# A fitted model's guesses for real and hypothetical materials (not first-principles results)

Calculations on ordered Cs0.6Rb0.4P2Rh2 (I4/mmm) with ML-DFT (r2SCAN) yield an unscreened plasma frequency of 2.88 eV.
Calculations on TiFePd4 intermetallic (Cmmm) with ML-DFT (r2SCAN) yield an unscreened plasma frequency of 4.20 eV.
With ML-DFT (r2SCAN), we obtain for Sc2FeTe4 (scandium iron telluride) (Imma) an unscreened plasma frequency of 0.83 eV.
With ML-DFT (r2SCAN), we obtain for La2ZnSb3 (lanthanum zinc antimonide) (P-4m2) an unscreened plasma frequency of 3.84 eV.
Calculations on ScFeAl6 intermetallic (Fm-3m) with ML-DFT (r2SCAN) yield an unscreened plasma frequency of 3.56 eV.
Calculations on Cu2MnCr3O8 (copper manganese chromium oxide) (R-3m) with ML-r2SCAN+U yield an unscreened plasma frequency of 0.75 eV.
Calculations on La2AgAl intermetallic (P4/mmm) with ML-DFT (r2SCAN) yield an unscreened plasma frequency of 3.52 eV.
With ML-r2SCAN+rVV10, we obtain for La4IrSe2S (P2/m) an unscreened plasma frequency of 2.48 eV.